- AgAuMg2Ni (P4/mmm): ML-hybrid DFT (HSE06) predicted electronic band gap 0.0 eV
- La2BeGa5As3S7 (Pnma): ML-DD-RSH-CAM with spin-orbit coupling predicted electronic band gap 2.1 eV
- B6Ge3Se7Sr6Te14 (P-42_1m): ML-hybrid DFT (HSE06) predicted electronic band gap 1.4 eV
- LaO4W (Cmmm): ML-hybrid DFT (HSE06) predicted electronic band gap 1.6 eV
- InMnO8WY (Cmmm): ML-hybrid DFT (HSE06) predicted electronic band gap 2.6 eV
- AuPt2Si (I-42d): ML-HSE06+D3 predicted electronic band gap 0.0 eV
- HgMg4Se10Zn5 (C2): ML-DD-r2SCANH with spin-orbit coupling predicted electronic band gap 2.9 eV
- K3PbPu3S8 (R-3m): ML-hybrid DFT (HSE06) predicted electronic band gap 0.5 eV
- Cd16Hg15NiO16Se16 (P1): ML-hybrid DFT (HSE06) predicted electronic band gap 0.2 eV
- AsCoO6Pd (P-31c): ML-hybrid DFT (HSE06) predicted electronic band gap 1.6 eV
- Ga14In2S35Se5Sr16 (Pnma): ML-hybrid DFT (HSE06) predicted electronic band gap 2.9 eV
- BCaRu2Sn2 (P4/mmm): ML-hybrid DFT (HSE06) predicted electronic band gap 0.0 eV